Surrogate-model predictions

[ML-estimated r2SCAN+rVV10] P2_1/c LaTaO4(001) on top of P6_3mc AlN(11-20): work of separation = 1.46 J/m²